Surrogate-model predictions

Q: What does ML-r²SCAN+rVV10 give for the LuRh2 (100)/SnO (001) interface (remark: this method failed a lab check: work of separation)?
A: The separation work is 1.95 J m-2.

Q: What does ML-r²SCAN+rVV10 give for Sr(001) on YOF(0001) (rhombohedral oxyfluoride structure) (remark: this method failed a lab check: a work of adhesion's change between two substrates)?
A: The ideal work of separation (W_sep) is 0.51 J m-2.

Task: estimate the ML-r²SCAN+rVV10 result for a TiN (001) coating on BaWO4 (101) (remark: this method failed a lab check: a work of adhesion's change between two substrates).
Answer: ideal work of separation (W_sep) 0.66 J m-2

Q: What does ML-r²SCAN+rVV10 give for the Hf2Si (001)/Ba2SnO4 (001) interface (remark: this method failed a lab check: work of separation)?
A: The separation work is 1.42 J m-2.

Task: estimate the ML-r²SCAN+rVV10 result for the NiAl (111)/CoSn2 (110) interface.
Answer: separation work 2.52 J m-2

Q: What does ML-r²SCAN+rVV10 give for the Nb (110)/ZrB2 (0001) interface?
A: The separation work is 5.92 J m-2.

Task: estimate the ML-r²SCAN+rVV10 result for the MgAu (110)/RuSi (100) interface (remark: this method failed a lab check: work of separation).
Answer: separation work 2.52 J m-2

Task: estimate the ML-r²SCAN+rVV10 result for the Pb (110)/Cr3C2 (001) interface.
Answer: separation work 2.14 J m-2

Q: What does ML-r²SCAN+rVV10 give for the HoTe (100)/Mo5Si3 (100) interface?
A: The separation work is 2.23 J m-2.

Q: What does ML-r²SCAN+rVV10 give for the In (101)/NbP (001) interface?
A: The separation work is 2.86 J m-2.

Q: What does ML-r²SCAN+rVV10 give for the CoB (110)/Pd3Te2 (010) interface?
A: The separation work is 2.75 J m-2.

Task: estimate the ML-r²SCAN+rVV10 result for the Ti3AlC (100)/Cr (100) interface.
Answer: separation work 4.05 J m-2